ML estimates for known or invented materials (not simulated directly)

Calculations on Sr3Rh2P3 (space group Cmcm) with ML-r2SCAN yield an imaginary part of the interband dielectric function at 1.25 eV of 13.8.

Calculations on BaHfZn (space group P4/nmm) with ML-r2SCAN yield an imaginary part of the interband dielectric function at 1.25 eV of 21.3.

With ML-r2SCAN, we obtain for SnCo2Ir (space group Cmcm) an imaginary part of the interband dielectric function at 1.25 eV of 31.3.

With ML-r2SCAN, we obtain for RhPt4V3 (space group Pmma) an imaginary part of the interband dielectric function at 1.25 eV of 48.8.

Calculations on Ta4Ti3Al9Co3 (space group P21) with ML-r2SCAN yield an imaginary part of the interband dielectric function at 1.25 eV of 33.5.

With ML-r2SCAN, we obtain for BaCoNiP2 (space group I-4m2) an imaginary part of the interband dielectric function at 1.25 eV of 13.5.

With ML-r2SCAN, we obtain for Al8In3 (space group C2/m) an imaginary part of the interband dielectric function at 1.25 eV of 48.5.

Calculations on Sr4Mg6Cl19 (space group I23) with ML-r2SCAN yield an imaginary part of the interband dielectric function at 1.25 eV of 0.234.

With ML-r2SCAN+rVV10, we obtain for La3Zr2N4 (space group P-3m1) an imaginary part of the interband dielectric function at 1.25 eV of 21.9.

Calculations on Co2SeGa (space group P4/mmm) with ML-r2SCAN yield an imaginary part of the interband dielectric function at 1.25 eV of 18.1.

With ML-r2SCAN, we obtain for MgRh2As2 (space group P21/m) an imaginary part of the interband dielectric function at 1.25 eV of 23.0.

Calculations on BaCu8P4 (space group I4/m) with ML-r2SCAN yield an imaginary part of the interband dielectric function at 1.25 eV of 9.9.